These calculated values have been blurred a little, so none is exact.

Note that the approximate DFT (r2SCAN) charge-state transition level (0/2+) referenced to the VBM for Si on Y's site next to Zr on Y's site in cubic Y2O3 (Ia-3) is about 4.06 eV.
With the approximate hybrid DFT (HSE06) functional, the E_m (3D) for Snᵢ migration in garnet Y₃Al₅O₁₂ (4+ charge state) (remark: r2SCAN's barrier changed by -0.30 eV from the smaller supercell to the larger, so it may not be converged in the cell's size; In r2SCAN a form with the displaced host atom further from the guest, or the host further rearranged, lies up to 0.2 eV below the lowest compact form) works out to about 1.83 eV.
The table lists the approximate DFT (r2SCAN) charge-state transition level (0/+) referenced to the VBM for a C_Si-Nᵢ pair in 4H-SiC (remark: C_Si–N_i(+1) can rearrange into a lower defect; the host may rearrange around C_Si–N_i(+1); C_Si–N_i(0) can rearrange into a lower defect; C_Si–N_i can rearrange into a lower defect) as 1.06 eV.
For the segregation energy E_seg from the bulk for B in a void on the film side of the a-Ti₀.₅₀(Si,Ge)0.50/Si₀.₅Ge₀.₅ interface (sample 16, site 3, coordinated by 3 Ti, 4 Ge and 1 Si), the approximate HSE06 (Ansatz, unrelaxed) value is -0.8 eV.
Estimated Schottky barrier height for electrons for niobium in contact with InGaP₂ (001) (remark: this method failed a lab check: a barrier's change between two contacts on one III–V crystal; this method failed a lab check: a barrier's change between two nitrides or other such compounds on Si or Ge) (approximate r²SCAN with HSE06 band edges): 0.69 eV.
Approximate hybrid DFT (HSE06) puts the charge-state transition level (2-/-) under the CBM for the V_W defect in 2H-WSe₂ at about 0.6 eV.
If you need the binding energy of the complex (neutral defects, positive means attraction) for an Al_Ga-Gaᵢ pair in monoclinic Ga₂O₃, approximate hybrid DFT (HSE06) gives about -0.55 eV.
For the binding energy of the complex (neutral defects, positive means attraction) for a Na_Zn-V_Zn pair in ZnO (remark: the host may rearrange around Na_Zn–v_Zn(0); a level of Na_Zn may be missing), the approximate hybrid DFT (HSE06) value is 1.79 eV.
Using approximate hybrid DFT (HSE06), we find that the binding energy of the complex (neutral defects, positive means attraction) for As on Ga's site next to Ga on As's site in zinc-blende GaAs (F-43m) is 2.47 eV.
If you need the ideal work of separation with unrelaxed surfaces for CoIr on top of silica (remark: a learned potential made the glass), approximate DFT (r2SCAN) gives about 0.65 J/m².
